Estimated by a model fitted to DFT

{"formula": "tetragonal MgF2(110)/tetragonal HgCdTe2(100) [zincblende (110)] interface", "xc": "surrogate r²SCAN+rVV10", "work of interfacial separation [J m-2]": 0.52}
{"formula": "cubic LiZn(110)/cubic SrCl2(111) interface", "xc": "surrogate r²SCAN+rVV10", "remark": "this method failed a lab check: work of separation", "work of interfacial separation [J m-2]": 0.34}
{"formula": "Hf(0001) on brookite-structured TiO2(110)", "xc": "surrogate r²SCAN+rVV10", "remark": "this method failed a lab check: a work of adhesion's change between two substrates", "work of separation (WoS) [J m-2]": 2.91}
{"formula": "tetragonal CuAu(101)/rhombohedral AgInO2(01-12) interface", "xc": "surrogate r²SCAN+rVV10", "remark": "this method failed a lab check: work of separation", "work of interfacial separation [J m-2]": 1.32}